Predictions of a model fitted to DFT for real and hypothetical materials

CaZrO$_3$(010)/Ag$_2$GeO$_3$(001) heterostructure by ML-r2SCAN+rVV10 with HSE06 band edges => valence band offset of the film with respect to the substrate -1.07 eV
BaGd$_2$Se$_6$ (Immm) by ML-r2SCAN => valence-band hole effective mass 0.52 m_e
Na2LiSiO4 (P2/m), at 300 K by ML-r2SCAN => lattice contribution to thermal conductivity in the isotopically pure limit 4.6 W/m-K
junction between PbZrO$_3$ and LaY$_{0.5}$Al$_{0.5}$O$_3$, strained to PrScO$_3$ (001) by an ML model of a dielectric-dependent hybrid + spin-orbit coupling (remark: this method failed a lab check) => conduction band offset of the second layer with respect to the first layer 2.48 eV
V$_6$C$_5$ (Ibam), interchange of one C atom and one V atom, charge: 0 by ML-r2SCAN => energy required to interchange two atoms on nearby lattice sites 10.12 eV
melt-quenched amorphous Sn-Si-In-O (cation ratio Sn:Si:In = 62:23:15) by ML-r2SCAN+rVV10 (remark: a learned potential made the glass) => formation energy -1.99 eV per atom
V(110) on In2O3(01−12) (corundum structure) by ML-r2SCAN+rVV10 with HSE06 band edges => Schottky barrier to the conduction band -0.67 eV
BeIrSbTe$_2$ (Pca2$_1$) by ML-r2SCAN => ε$_s$ 18.0
RbNa$_2$ScCl$_6$ (C2) by ML-r2SCAN+rVV10 => valence-band hole effective mass 9.3 m_e
V$_3$CrFe$_2$OsO$_{16}$ (Cmm2), (1 0 0) facet by an ML model of the study of adsorption in HSE06 (starting from r2SCAN's structures) => E$_{ad}$ of O using HSE06 3.26 eV
TlCrSb$_2$TeS$_6$ (C2) by ML-r2SCAN+rVV10 => ΔH$_f$ -0.42 eV per atom
Ba$_3$Rh$_2$Zn$_4$ (Pmn2$_1$) by ML-r2SCAN => predicted VBM–CBM gap 0.00 eV
Zr$_2$GaP (P6$_3$/mmc) by ML-r2SCAN+rVV10 => ΔH$_f$ -1.08 eV per atom
NiAl(110) coating on CaMoO$_4$(112) by ML-r2SCAN+rVV10 (remark: this method failed a lab check) => separation work 0.70 J/m²
ZrNb(PO4)3 (R3c) by ML-r2SCAN (remark: without LO-TO splitting) => highest optical phonon frequency at Γ 1279 cm^-1
Mg$_2$Ga$_2$O$_5$ (C2), (0 0 1) facet, from the bulk band edges by ML-r2SCAN => ionization potential (IP) 7.10 eV
ordered AgIn$_{0.5}$Al$_{0.5}$Te$_2$ (I-4) by ML-r2SCAN and r2SCAN+rVV10 => ε$_s$ 10.7
ordered MgSiAs$_{1.5}$P$_{0.5}$ (Pm), $\mathrm{v_{P}}$, growth conditions most conducive to defect formation by ML-r2SCAN with HSE06 band edges (remark: further charges may be stable) => energy of defect formation with the Fermi level at the gap centre 2.51 eV
Ba$_4$RhTe (Pnma) by ML-r2SCAN => predicted VBM–CBM gap 0.00 eV
Ti$_7$CrGeC$_7$ (Cmmm) by ML-r2SCAN => electron-phonon resistivity at 300 K 49 μΩ·cm
VBiS$_2$O$_2$ (Pnna) by ML-r2SCAN+rVV10, without spin-orbit coupling, averaged at 300 K, over all directions => direction-averaged hole mass 0.99 m_e
Li$_2$Sn$_2$Te$_3$ (R-3m) by ML-r2SCAN => electronic contribution to the dielectric constant 15.8
Ti$_2$IrNi$_4$ (Imm2), (1 1 2) facet by ML-r2SCAN => surface energy 2.41 J/m²
amorphous B46Si39Mo15 oxide by ML-r2SCAN with HSE06's shift (remark: a learned potential made the glass; this method failed a lab check) => predicted Tauc-plot optical bandgap 4.75 eV
Mg$_6$CuN (I4/mmm) by ML-r2SCAN => predicted VBM–CBM gap 0.00 eV
copper disulfide (R-3m), (10-17) facet by ML-r2SCAN => work function φ 5.42 eV
Ca$_{10}$Al$_6$IrPt (Imma) by ML-r2SCAN => plasma energy 2.20 eV
junction between Zn$_{0.8125}$Hg$_{0.1875}$Se and Al$_{0.25}$Ga$_{0.75}$As$_{0.625}$Sb$_{0.375}$, strained to GaP (110) by ML-HSE06 + spin-orbit coupling (remark: this method failed a lab check) => valence band offset of the first layer with respect to the second layer -1.14 eV
LiSrBS$_3$ (Pnma), (0 0 1) facet by ML-r2SCAN => surface energy 0.38 J/m²
LiNb2O3(OH) (P21/m) by ML-r2SCAN => valence-band hole effective mass 1.52 m_e
CaAg$_2$WS$_4$ (Imm2), (1 0 0) facet by an ML model of the study of adsorption in HSE06+D4 (starting from r2SCAN's structures) => H* adsorption energy ΔE$_{ads}$ (hybrid DFT, HSE06+D4) 0.27 eV
Gd$_4$Si$_3$S$_{12}$ (P2$_1$/c) by ML-r2SCAN+rVV10 => r2SCAN-BTE orientationally averaged lattice thermal conductivity at 300 K in the isotopically pure limit 0.92 W/m-K